Crystal  Symmetry  Case  Theory  Remark  Result
columbite nickel niobate  -  neutral niobium monovacancy, Nb-rich growth conditions  ML-r²SCAN  -  energy of formation 13.98 eV
IrNd₆O₁₂  R-3  -  ML-HSE  4f levels left out  predicted band-gap energy 2.18 eV
Ti₈Sb(314) surface  I4/mmm  -  ML-r²SCAN  -  surface energy 1.80 J m⁻²
PrScO₃ (101)/BiOF (001) interface  -  -  ML-r2SCAN+rVV10  this method failed a lab check  ideal work of separation 1.20 J m⁻²
non-crystalline Si–Sr–Al–O (17.2 at.% Si, 16.8 at.% Sr, 6 at.% Al and 60.1 at.% O)  -  -  ML-r²SCAN  a learned potential made the glass  predicted gap with tail states 4.25 eV
Co₁₂Ga₁₇Mn₃Mg₃Y₃  Cmcm  -  ML-r²SCAN  -  intraband plasma frequency 2.11 eV
HoMn₃Sb₂RhI₄O₇  Pca2₁  -  ML-r2SCAN+U  -  hole effective mass 3.6 m0
Ta₂CaO₄  P-6m2  -  ML-r²SCAN  -  predicted band-gap energy 1.59 eV
Ga₂Mo₃O₁₂ (gallium molybdate)  R-3c  -  ML-r2SCAN+U and HSE06  -  high-frequency dielectric constant ε∞ 3.07
a-TaYB (atomic ratio Ta:Y:B = 52:21:27)  -  -  ML-r²SCAN  a learned potential made the glass  ΔE_form -0.02 eV atom⁻¹
SnMn₃Sc₄S₇  Cmmm  -  ML-r2SCAN+rVV10  -  modulus of rigidity 44.4 GPa
Tl₃Si₂₆(01-18) surface  R3m  -  ML-r²SCAN  -  surface energy 1.12 J m⁻²